Machine-learning estimates, not calculations

1. monoclinic gallium oxide, pair made of a Ni interstitial defect and substitutional As on the Ga site: ML-estimated HSE binding energy for As_Ga• + Niᵢ• → (As_Ga-Niᵢ)•• (> 0 is attractive) 0.13 eV
2. diamond-cubic germanium, pair made of a substitutional Zn atom and a substitutional Ga atom: estimated HSE binding energy for neutral defects (> 0 is attractive) -0.11 eV